2L-Sb2S2O
functional: ML-r²SCAN+rVV10
remark: this method failed a lab check
separation energy per unit area: 0.352 J m⁻²

2L-VAgAs2S6
functional: ML-r²SCAN+rVV10
remark: this method failed a lab check
separation energy per unit area: 0.288 J m⁻²

2L-AlGeSe
functional: ML-r²SCAN+rVV10
remark: this method failed a lab check
separation energy per unit area: 0.241 J m⁻²

2L-Pd5AlI2
functional: ML-r²SCAN+rVV10
remark: this method failed a lab check
separation energy per unit area: 0.385 J m⁻²